Q: What does ML-r2SCAN+rVV10 give for the (001) surface of Ca4Au3Bi [Pmm2]?
A: The surface energy is 0.65 J/m².

Q: What does ML-r²SCAN give for a (10$\bar{1}$1) slab of Sc (scandium) [P6/mmm, hexagonal]?
A: The surface energy is 1.34 J/m².

Q: What does ML-r²SCAN give for a (001) slab of In$_6$Ho$_{11}$Si$_4$ [I4/mmm, tetragonal]?
A: The surface energy is 1.18 J/m².

Q: What does ML-r²SCAN give for a (001) slab of Ag$_2$SrSiSe$_2$S$_2$ [C2, monoclinic]?
A: The surface energy is 0.37 J/m².